Estimates for ideal, clean interfaces

Compound	Theory	Separation work [J m⁻²]
Pbam Ru5Si3(010) on Fm-3m YH2(111)	ML-r2SCAN+rVV10	2.58
Fm-3m YSe(100) on Pm-3m ScAl3(100)	ML-r2SCAN+rVV10	1.81